TiCr2NiS6 (No. 146) (absolute temperature 300 K) was studied in ML-r2SCAN+U, where its median group speed of heat-conducting phonon modes equals 3.34 km/s.

Within ML-r²SCAN, TiNa2GeO5 (No. 129) (absolute temperature 300 K) is found to have a median group speed of heat-conducting phonon modes of 3.09 km/s.

Within ML-r²SCAN, SrSnCO5 (C2/c) (at 300 K) is found to have a median group speed of heat-conducting phonon modes of 2.82 km/s.

PtSeO (No. 156) (absolute temperature 300 K) was studied in ML-r2SCAN+rVV10, where its median group speed of heat-conducting phonon modes equals 2.72 km/s.